Task: estimate the ML-r2SCAN+U result for the (110) face of MoGeWO6 (P42nm, No. 102).
Answer: occupied surface-state energy referenced to the valence band top 0.9 eV

Q: What does ML-r2SCAN+rVV10 give for the (01-12) surface of Ba3In3P5 (R-3c)?
A: The occupied surface-state energy referenced to the valence band top is 0.17 eV.

Task: estimate the ML-DFT (r2SCAN) result for the (110) surface of Na8Re3Ag4PtO16 (P-1).
Answer: occupied surface-state energy referenced to the valence band top 0.18 eV

Q: What does ML-DFT (r2SCAN) give for the (100) surface of SrPbO3 (Pnma)?
A: The occupied surface-state energy referenced to the valence band top is 0.32 eV.

Task: estimate the ML-DFT (r2SCAN) result for the (001) face of Cs2Ga2O(PO4)2 (P-1, No. 2).
Answer: occupied surface-state energy referenced to the valence band top 0.33 eV

Task: estimate the ML-r2SCAN+U result for the (101) face of Ra2FeO3F (P4/nmm, No. 129).
Answer: occupied surface-state energy referenced to the valence band top 0.17 eV

Task: estimate the ML-DFT (r2SCAN) result for the (010) face of ordered Mg0.5Zn0.25Cd0.25SiP2 (P-1, No. 2).
Answer: occupied surface-state energy referenced to the valence band top 0.21 eV

Q: What does ML-r2SCAN+rVV10 give for the (12-30) surface of GeAs (P63/m)?
A: The occupied surface-state energy referenced to the valence band top is 0.14 eV.

Q: What does ML-DFT (r2SCAN) give for the (110) face of LaBO3 (P-1, No. 2)?
A: The occupied surface-state energy referenced to the valence band top is 0.24 eV.

Task: estimate the ML-r2SCAN+rVV10 result for the (110) face of H7Ru3C9O2 (C2/c, No. 15).
Answer: occupied surface-state energy referenced to the valence band top 0.18 eV

Task: estimate the ML-DFT (r2SCAN) result for the (100) face of Ra9Ge4O (I4/m, No. 87).
Answer: occupied surface-state energy referenced to the valence band top 0.13 eV

Q: What does ML-r2SCAN+U give for the (0001) surface of TbMnTeO6 (P-31c)?
A: The occupied surface-state energy referenced to the valence band top is 0.38 eV.

Task: estimate the ML-r2SCAN+U result for the (110) face of CrGeSbO6 (P42nm, No. 102).
Answer: occupied surface-state energy referenced to the valence band top 1.1 eV

Task: estimate the ML-DFT (r2SCAN) result for the (101) face of K2SrO2 (I4/mmm, No. 139).
Answer: occupied surface-state energy referenced to the valence band top 0.16 eV

Task: estimate the ML-DFT (r2SCAN) result for the (010) surface of MgZn5O6 (Cm).
Answer: occupied surface-state energy referenced to the valence band top 0.23 eV

Task: estimate the ML-DFT (r2SCAN) result for the (100) surface of Cs2VO2(TaO4) (C2/m).
Answer: occupied surface-state energy referenced to the valence band top 0.15 eV

Q: What does ML-DFT (r2SCAN) give for the (010) surface of TiF4 (Fdd2)?
A: The occupied surface-state energy referenced to the valence band top is 0.43 eV.

Q: What does ML-r2SCAN+U give for the (010) face of RaMoF6 (P-1, No. 2)?
A: The occupied surface-state energy referenced to the valence band top is 0.40 eV.

Task: estimate the ML-DFT (r2SCAN) result for the (010) face of SrLaNiTaO6 (Pc, No. 7).
Answer: occupied surface-state energy referenced to the valence band top 0.25 eV

Q: What does ML-r2SCAN+U give for the (110) surface of ZrVO4 (I41md)?
A: The occupied surface-state energy referenced to the valence band top is 0.36 eV.

Q: What does ML-DFT (r2SCAN) give for the (111) face of ordered Rb0.5K0.5TaO3 (Fm-3m, No. 225)?
A: The occupied surface-state energy referenced to the valence band top is 0.16 eV.

Q: What does ML-DFT (r2SCAN) give for the (100) face of CaAgCl3 (Pnma, No. 62)?
A: The occupied surface-state energy referenced to the valence band top is 0.25 eV.

Task: estimate the ML-r2SCAN+U result for the (100) surface of In2MoO5 (Pna21).
Answer: occupied surface-state energy referenced to the valence band top 0.23 eV

Q: What does ML-r2SCAN+rVV10 give for the (100) surface of Na2MoOCl5 (Pnma)?
A: The occupied surface-state energy referenced to the valence band top is 0.24 eV.